Estimates, from a fitted model

# ML-estimated band gap [electron-volts]; ML-estimated formation enthalpy [eV/atom]
K₃Tl₄Ga₃Te₆Se₆ is 1.24 -0.62
BaNd₂O₄ is 4.63 -3.5
Hg3MnZrS6 is 1.54 -0.80
KCuBr₃ is 1.83 -1.1
Ga₄GeS₇ is 3.22 -0.8
K₃In₃Si₇S₂₀ is 3.15 -1.0
AlBiCs9C3Br3 is 1.50 -0.79
Cd2Sb2S5 is 1.88 -0.46
K0.04Na1.96CrO4 is 2.55 -2.0
Na₄LiIO₆ [#61] is 3.62 -1.6
AgGeAsS₅ is 2.29 -0.27
FeBi₂BrO₄ is 1.76 -1.4
EuAl1.84In0.16S4 is 2.76 -1.7
SiH2SO6 [R3] is 7.98 -1.8
Sr₂Sb₁.₈₅Se₃I₀.₁₅O₂ is 1.66 -1.7
KFeO₀.₀₁S₁.₉₉ [#61] is 1.32 -1.0
K4Ag9Sb4S9.6Se2.4 is 1.81 -0.49
Cs₂Ga₂TeGe₂S₆ is 2.55 -0.9
YbOBr₀.₉₅Cl₀.₀₅ [#129] is 3.26 -3.0
Cs₂KGdBr₆ is 4.77 -2.2
YAg₅Hg₂S₆ is 1.46 -0.53
GdDy0.5Bi1.5ClO4 [P4/mmm] is 2.46 -2.5
GaSb₀.₈₉P₀.₁₁ is 0.75 -0.24
Ba₁₄SiAs₆O₇ is 1.12 -2.0